Machine-learning estimates

ML-r²SCAN run on SrCu₅Ga₂ in Immm finished: highest plasma frequency = 6.34 eV